Values estimated by a neural network for possibly hypothetical materials (not first-principles results):

ML-r2SCAN with HSE06's shift predicts that amorphous Ge29In6S33Se32 (remark: a learned potential made the glass; this method failed a lab check) has a predicted optical band gap (Tauc) of 1.8 eV.

ML-r2SCAN with HSE06's shift gives a-Si29.4Zr6O52.3N12.3 (remark: a learned potential made the glass; this method failed a lab check) a predicted optical band gap (Tauc) of 4.6 eV.

ML-r2SCAN with HSE06's shift predicts that a-Y35.6La4.4O60 (remark: a learned potential made the glass; this method failed a lab check) has a predicted optical band gap (Tauc) of 5.2 eV.

ML-r2SCAN with HSE06's shift predicts that amorphous Ge42Bi38La20 oxide (remark: a learned potential made the glass; this method failed a lab check) has a predicted optical band gap (Tauc) of 3.9 eV.